Estimated by a model fitted to DFT

1. zinc-blende InP, copper–hydrogen complex (Cu<sub>In</sub>–H<sub>i</sub>): surrogate DFT-HSE06 (remark: shallow levels aren't counted) charge-state transition level (0/-) referenced to the VBM 0.15 eV